Machine-learning estimates, not calculations

According to estimated hybrid DFT (HSE06), a defect pair of an interstitial K atom and Be on the Ti site in rutile titanium dioxide [P4_2/mnm] has a pair binding energy (Fermi level in the middle of the gap, positive = bound) of 0.56 eV. At the ML-hybrid DFT (HSE06) level, Si on C's site next to interstitial Cr in 4H-SiC [P63mc] shows a pair binding energy (Si_C (q = 0) + Cr_i (q = 0) → (Si_C–Cr_i) (q = 0), positive = bound) of 0.6 eV. According to estimated DFT (r2SCAN), Na_i diffusion in monoclinic zirconia [P2_1/c] (q=+1) has a migration barrier of 2.33 eV. According to ML-estimated hybrid DFT (HSE06), a defect pair of the Si self-interstitial and an interstitial Li atom in alpha-quartz silica [P3_221] (remark: shallow levels aren't counted) has an acceptor ionization energy (0/−1) of 7.11 eV. At the estimated hybrid DFT (HSE06) level, Ni on Si's site next to Sn on Si's site in diamond cubic Si [Fd-3m] shows a pair binding energy (neutral defects, positive = bound) of 0.29 eV. According to surrogate hybrid DFT (HSE06), In on Si's site next to Sr on Si's site in beta-Si3N4 [P63/m] has a pair binding energy (Fermi level at the conduction band minimum, positive = bound) of -1.05 eV. According to estimated hybrid DFT (HSE06), a defect pair of an interstitial Cl atom and substitutional P in diamond-cubic germanium [Fd-3m] has a pair binding energy (neutral defects, positive = bound) of 0.68 eV. At the ML-estimated hybrid DFT (HSE06) level, a defect pair of an interstitial K atom and Mg on the Ge site in α-quartz germanium dioxide (remark: shallow levels aren't counted) shows an acceptor ionization energy (0/−1) of 2.26 eV. At the ML-predicted hybrid DFT (HSE06) level, a defect pair of F on the O site and Be on the Hf site in HZO [Pc] (ordered alloy structure) (remark: shallow levels aren't counted) shows a trap level Et − Ev (+1/−1) of 1.1 eV. According to estimated hybrid DFT (HSE06), a defect pair of a N vacancy defect and Hf on the Si site in sinoite (disilicon dinitride oxide) (remark: shallow levels aren't counted) has a trap level Et − Ev (+3/+1) of 0.31 eV. At the ML-DFT (r2SCAN) level, interstitial vanadium diffusion in zinc blende ZnTe [F-43m] (q=0) shows a migration barrier of 0.99 eV. At the ML-estimated hybrid DFT (HSE06) level, a defect pair of Ti on the La site and Sr on the La site in hexagonal lanthanum oxide (remark: shallow levels aren't counted) shows a trap level Et − Ev (+1/0) of 0.61 eV. At the estimated DFT (r2SCAN) level, Vac_Al-mediated Cd_Al diffusion in corundum alumina [R-3c] (q=-4) shows a migration barrier of 2.5 eV. At the estimated hybrid DFT (HSE06) level, a defect pair of Re on the Ga site and P on the N site in wurtzite gallium nitride [P6_3mc] shows a pair binding energy (Fermi level at the valence band maximum, positive = bound) of 0.1 eV. According to ML-DFT (r2SCAN), Co_i diffusion in zircon-type hafnium silicate [I4_1/amd] (q=+3) has a migration barrier of 1.01 eV. According to ML-predicted hybrid DFT (HSE06), a defect pair of Si on the Al site and Se on the N site in wurtzite aluminum nitride (remark: shallow levels aren't counted) has a trap level Et − Ev (+2/+1) of 4.23 eV. According to ML-estimated hybrid DFT (HSE06), a defect pair of a Si vacancy defect and Pd on the Ge site in zinc blende SiGe [F-43m] (ordered alloy structure) has a pair binding energy (Fermi level at the valence band maximum, positive = bound) of 1.49 eV. According to estimated DFT (r2SCAN), interstitial vanadium diffusion in zinc blende cadmium telluride [F-43m] (q=0) has a migration barrier of 0.77 eV. According to ML-predicted DFT (r2SCAN), Ge_i diffusion in bulk 2H-tungsten disulfide [P6_3/mmc] (q=+4) has a migration barrier of 1.32 eV. According to estimated hybrid DFT (HSE06), a defect pair of Y on the B site and C on the B site in h-boron nitride [P6_3/mmc] has a pair binding energy (neutral defects, positive = bound) of 0.76 eV. At the surrogate DFT (r2SCAN) level, Vac_Ag-mediated Mo_Ag diffusion in fcc silver [Fm-3m] shows a migration barrier of 0.66 eV. At the ML-predicted hybrid DFT (HSE06) level, a defect pair of an interstitial vanadium atom and Zn on the Ca site in calcium fluoride [Fm-3m] (remark: shallow levels aren't counted) shows a trap level Et − Ev (−1/−2) of 8.77 eV. At the ML-hybrid DFT (HSE06) level, a defect pair of Zn on the Cu site and As on the Cu site in cuprous oxide [Pn-3m] shows a pair binding energy (neutral defects, positive = bound) of 0.27 eV. According to ML-predicted hybrid DFT (HSE06), a vacancy of Al next to interstitial Na in rhombohedral LaAlO3 [R-3c] (remark: shallow levels aren't counted) has a trap level Et − Ev (0/−2) of 0.99 eV.